These calculated values have been blurred a little, so none is exact

Interstitial H next to interstitial O in 4H-SiC (P63mc) was studied in approximate DFT-HSE06, where its E_bind for (H_i-O_i)′ from H_i′ + O_i^× (positive = bound) equals 0.87 eV.
The tin-germanium pair (Sn_C–Ge_C) in C (Fd-3m, no. 227) was studied in approximate DFT-HSE06 (remark: Ge_C–Sn_C(+2) may not be converged; Ge_C–Sn_C(+1) may not be converged), where its (+2/+1) thermodynamic transition level below the conduction band edge equals 4.69 eV.
The sulfur-aluminum pair (S_Ge–Al_Ge) in Ge was studied in approximate DFT-HSE06, where its E_bind for (Al_Ge-S_Ge)^• from Al_Ge′ + S_Ge^•• (positive = bound) equals 1.18 eV.
The lithium-aluminum pair (Li_Ga–Al_Ga) in monoclinic Ga2O3 was studied in approximate DFT-HSE06, where its (0/−1) thermodynamic transition level above the valence band edge equals 1.52 eV.
The magnesium-cadmium pair (Mg_Ga–Cd_Ga) in GaP was studied in approximate DFT-HSE06, where its (0/−1) thermodynamic transition level below the conduction band edge equals 1.71 eV.
Within approximate DFT-HSE06, migration of the bromine interstitial in La2O3 (P-3m1, no. 164) (hexagonal, 1- charge state) is found to have a (0 0 1) in-plane migration barrier of 1.11 eV.
Within approximate DFT-HSE06, the vacancy-gallium pair (V_O–Ga_Sn) in rutile SnO2 (remark: at or just beyond a band edge in HSE06) is found to have a (+1/0) thermodynamic transition level above the valence band edge of 2.85 eV.
Be migration by the vacancy mechanism in Al2O3 (C2/m) (θ-phase, on Al's site, paired with a vacancy of Al, charge -4) was studied in approximate DFT-r2SCAN (remark: The guest and the vacancy have formal charges of one sign, so they may repel, and be kept together only by the definition), where its ΔEm ([0 1 0] direction) equals 2.59 eV.
Within approximate DFT-HSE06, the tungsten-fluorine pair (W_Hf–F_O) in HfZrO4 (Pc, no. 7) (compositionally ordered alloy) (remark: some electrons of F_O–W_Hf(-5) may be the host's own; F_O–W_Hf(-5) may not be converged; some electrons of W_Hf(-4) may be the host's own) is found to have an E_bind for (F_O-W_Hf)′′′′′ from F_O′ + W_Hf′′′′ (positive = bound) of 1.15 eV.
Within approximate DFT-HSE06, the yttrium-fluorine pair (Y_Ge–F_O) in alpha-quartz GeO2 is found to have a (+1/0) thermodynamic transition level above the valence band edge of 1.4 eV.
Within approximate DFT-HSE06, the beryllium-manganese pair (Be_i–Mn_Ga) in GaN is found to have an E_bind for neutral pair from neutral constituents (positive = bound) of 2.89 eV.
Within approximate DFT-HSE06, the vacancy-phosphorus pair (V_O–P_Si) in zircon-type ZrSiO4 is found to have an E_bind for (P_Si-V_O)^× from P_Si^• + V_O′ (positive = bound) of 1.62 eV.
Within approximate DFT-HSE06, the phosphorus-magnesium pair (P_Si–Mg_Si) in quartz (SiO2) (P3221, no. 154) (remark: the host may rearrange around Mg_Si(0)) is found to have an E_bind for neutral pair from neutral constituents (positive = bound) of 6.46 eV.
Within approximate DFT-HSE06, the zinc-tin pair (Zn_Ga–Sn_Ga) in InGaZnO4 (P2/m, no. 10) (compositionally ordered alloy) is found to have an E_bind for Fermi level at the conduction band minimum (positive = bound) of 0.7 eV.
Within approximate DFT-r2SCAN, Mo migration by the vacancy mechanism in TaC (Fm-3m) (rock-salt, on Ta's site, paired with a vacancy of Ta) (remark: The lowest form has the vacancy as far from the guest as the definition allows, so they may repel, and be kept together only by the definition) is found to have a ΔEm for 3D migration of 4.63 eV.
The indium-barium pair (In_Hf–Ba_Hf) in m-HfO2 was studied in approximate DFT-HSE06 (remark: the host may rearrange around Ba_Hf–In_Hf(0); the host may rearrange around Ba_Hf(+1); a lower state of Ba_Hf(+1) may be missing), where its E_bind for (Ba_Hf-In_Hf)^× from Ba_Hf^• + In_Hf′ (positive = bound) equals 1.25 eV.
The vacancy-fluorine pair (V_O–F_O) in rutile (TiO2) was studied in approximate DFT-HSE06 (remark: sensitive to the host's soft mode), where its E_bind for neutral pair from neutral constituents (positive = bound) equals 0.06 eV.
Migration of the palladium interstitial in AlAs (neutral charge state) was studied in approximate DFT-r2SCAN (remark: The lowest form's or the saddle's largest moves, in the smaller cell and then in HSE06, add up to over 0.8 Å, so HSE06's value is less sure), where its ΔEm for 3D migration equals 0.63 eV.
Within approximate DFT-HSE06, the nitrogen-hafnium pair (N_O–Hf_In) in cubic In2O3 is found to have an E_bind for neutral pair from neutral constituents (positive = bound) of 1.41 eV.
Sn on Ga's site next to Te on As's site in zinc-blende GaAs (F-43m) was studied in approximate DFT-HSE06, where its E_bind for Fermi level at the valence band maximum (positive = bound) equals -0.23 eV.
The zirconium-calcium pair (Zr_Al–Ca_Al) in AlN was studied in approximate DFT-HSE06, where its E_bind for (Ca_Al-Zr_Al)^•• from Ca_Al^• + Zr_Al^• (positive = bound) equals 0.11 eV.
Within approximate DFT-HSE06, Mg on Zr's site in monoclinic ZrO2 (P21/c) is found to have a (0/−2) thermodynamic transition level below the conduction band edge of 4.04 eV.
The vacancy-silicon pair (V_As–Si_As) in zinc-blende BAs was studied in approximate DFT-HSE06 (remark: Si_As–v_As(0) can rearrange into a lower defect; Si_As–v_As(-1) can rearrange into a lower defect), where its (0/−1) thermodynamic transition level above the valence band edge equals 1.16 eV.
Migration of the gallium interstitial in WS2 (P63/mmc, no. 194) (bulk 2H, 1+ charge state) was studied in approximate DFT-r2SCAN (remark: r2SCAN's barrier changed by -0.15 eV from the smaller supercell to the larger, so it may not be converged in the cell's size), where its (0 0 1) in-plane migration barrier equals 1.52 eV.
Within approximate DFT-HSE06, the fluorine-antimony pair (F_i–Sb_Si) in Si is found to have an E_bind for neutral pair from neutral constituents (positive = bound) of 1.33 eV.
Within approximate DFT-r2SCAN, Zn migration by the vacancy mechanism in Nb (Im-3m) (bcc, on Nb's site, paired with a vacancy of Nb) is found to have a ΔEm for 3D migration of 0.7 eV.
Within approximate DFT-HSE06, the carbon-beryllium pair (C_B–Be_B) in hexagonal BN is found to have a (0/−1) thermodynamic transition level above the valence band edge of 5.19 eV.
The gallium-boron pair (Ga_Si–B_Ge) in zinc-blende SiGe (compositionally ordered alloy) was studied in approximate DFT-HSE06, where its E_bind for (B_Ge-Ga_Si)′′ from B_Ge′ + Ga_Si′ (positive = bound) equals -0.06 eV.
F on O's site next to N on O's site in HfSiO4 (I41/amd) was studied in approximate DFT-HSE06 (remark: the host may rearrange around F_O–N_O(-2)), where its (0/−2) thermodynamic transition level above the valence band edge equals 5.97 eV.
The indium-aluminum pair (In_Zn–Al_Zn) in ZnO was studied in approximate DFT-HSE06, where its E_bind for (Al_Zn-In_Zn)^•• from Al_Zn^• + In_Zn^• (positive = bound) equals -0.6 eV.
Within approximate DFT-HSE06, N on O's site next to a vacancy of O in cubic Sc2O3 (Ia-3) is found to have a (+4/+2) thermodynamic transition level above the valence band edge of 1.3 eV.
Within approximate DFT-r2SCAN, migration of the cobalt interstitial in MgO (1+ charge state, unpaired electrons: 2) is found to have a ΔEm for 3D migration of 0.17 eV.